Compound	Method	Remark	Result
amorphous SiLaTiAlOx (Si:La:Ti:Al = 47:35:11:7)	ML-r²SCAN	a learned potential made the glass	predicted bandgap energy with band tails included 3.60 eV
amorphous Si70Ta23Ti7 oxide	ML-HSE06	a learned potential made the glass	predicted bandgap energy with band tails included 5.14 eV
amorphous Si72Al22Ti6 oxide	ML-HSE06	a learned potential made the glass	predicted bandgap energy with band tails included 4.79 eV
amorphous La52Te48 oxide	ML-HSE06	a learned potential made the glass	predicted bandgap energy with band tails included 4.01 eV
amorphous Si40Mg40Y20 oxynitride with 25% N	ML-HSE06	a learned potential made the glass	predicted bandgap energy with band tails included 4.22 eV
amorphous GeTaOx (Ge:Ta = 78:22)	ML-HSE06	a learned potential made the glass	predicted bandgap energy with band tails included 4.89 eV
amorphous Si-La-O-N (cation ratio Si:La = 77:23, N/(N+O) = 0.12)	ML-HSE06	a learned potential made the glass	predicted bandgap energy with band tails included 4.89 eV
amorphous Si–Sb–Se (6 at.% Si, 16 at.% Sb and 78 at.% Se)	ML-r²SCAN+D3	a learned potential made the glass	predicted Eg (without band tails) 1.27 eV